Machine-learning estimates (not first-principles results):

Task: estimate the ML-r²SCAN result for BaMg<sub>2</sub>Pd (Cmcm).
Answer: bulk modulus 32.6 GPa

Task: estimate the ML-r²SCAN result for YCu5 on c-BN(110).
Answer: interface energy 3.17 J/m²